Within ML-DFT-r2SCAN, Y$_{3}$Pd$_{2}$Au$_{4}$ in C2/m is found to have an unscreened plasma frequency of 4.22 eV.